Estimates, from a fitted model

For each compound: ML-estimated highest zone-centre phonon frequency [wavenumbers]; ML-estimated heat of formation [eV/atom]
GdRu$_4$Ga$_{12}$: 294, -0.44
Fe$_3$Mg(BiO$_2$)$_8$: 688, -1.4
TiFeGePbO$_6$: 820, -2.1
CaReH9: 2088, -0.20
SrMnO$_{2.88}$S$_{0.12}$ [C222$_1$]: 781, -2.6
Mg$_{0.85}$Fe$_{0.15}$O: 548, -2.8
Tl$_2$PtI$_6$: 178, -0.42
BaAsO3: 827, -2.4
FeGe$_2$Pd$_4$: 243, -0.42
Sc2Pt2S7: 387, -1.2
Hf$_{0.89}$Zr$_{0.11}$SiO$_4$: 1023, -3.6
AlCr$_4$Na$_8$: 288, 0.15
Dy$_{0.9}$Y$_{2.1}$Ni$_{0.5}$SiS$_7$ [P6$_3$]: 534, -1.8
Tb3Mn4Si3Mo2C: 504, -0.52
Hg$_{0.8}$Zn$_{0.2}$Se [F$\bar{4}$3m]: 203, -0.32
NaCdSbF$_6$ [P$\bar{3}$1c]: 491, -2.5
Cu2CaGeTe4: 242, -0.51
LiPrTe2O8: 806, -1.9
CaRu$_4$Sb$_{12}$: 245, -0.32
Li$_2$CoNi$_4$Ge$_5$: 390, -0.35
CsCoBr3: 222, -1.3
P$_2$Pb$_4$Se$_6$O$_{21}$: 1011, -1.4
Li$_3$Al$_{19}$C$_{12}$N$_{14}$: 1038, -0.79
FeCu$_2$Sn$_2$Te$_4$S: 284, -0.27